compound	space group	functional	plasma frequency ω_p [eV]
YMg3Pt4	Im-3m, cubic	ML-r2SCAN	6.4
Cu2NbSe4	P31m, trigonal	ML-r²SCAN+rVV10	2.1
LuSiGe2	Pnma, orthorhombic	ML-r2SCAN	4.0
DyCuNb	P63/mmc, hexagonal	ML-r2SCAN	3.8
FePt2Pd	P4/mmm, tetragonal	ML-r2SCAN	6.1
LiY2In2Rh2Au4	Amm2	ML-r2SCAN	3.9
TiGa3Fe3Co4Ni4Pd	C2/c, monoclinic	ML-r2SCAN	3.7
Na6Zr3Cu3Sn2Bi7	R-3m	ML-r2SCAN	1.6